formula	theory	valence offset (film less substrate) [eV]
SnS2(0001) [P-3m1]/NbBO4(100) [I41/amd] heterostructure	ML-r2SCAN+rVV10 with HSE06 band edges	1.70
C2/c LaNbO4(110) on Fm-3m SrS(100)	ML-r2SCAN+rVV10 with HSE06 band edges	-1.58
SrF2(110) [Fm-3m]/Si(100) [Fd-3m] heterostructure, fit 2	ML-r2SCAN+rVV10 with HSE06 band edges	-5.83
P4mm BaTiO3(100) on I-42m Cu2HgGeS4(001)	ML-r2SCAN+rVV10 with HSE06 band edges	-1.42
WS2(0001) [P63/mmc]/ThO2(110) [Fm-3m] heterostructure	ML-r2SCAN+rVV10 with HSE06 band edges	0.55
SrBi2Ta2O9(100) [Cmc21]/Lu2SiO5(10-1) [C2/c] heterostructure	ML-r2SCAN+rVV10 with HSE06 band edges	0.11
P-1 Mg2V2O7(001) on Pa-3 RuS2(100)	ML-r2SCAN+rVV10 with HSE06 band edges	-2.30
PbTi3O7(100) [P21/m]/C(111) [Fd-3m] heterostructure	ML-r2SCAN+rVV10 with HSE06 band edges	0.20
Fd-3m Si(110) on P63/m Ba4Ta2O9(10-10)	ML-r2SCAN+rVV10 with HSE06 band edges	2.11
HfS2(0001) [P-3m1]/LaInO3(001) [Pnma] heterostructure, fit 2	ML-r2SCAN+rVV10 with HSE06 band edges	-0.27
Pmn21 Cu2MgSiSe4(110) on R-3 MnTiO3(01-12)	ML-r2SCAN+rVV10 with HSE06 band edges	1.15
AlNbO4(001) [C2/m]/BaTiO3(11-20) [R3m] heterostructure	ML-r2SCAN+rVV10 with HSE06 band edges	-0.26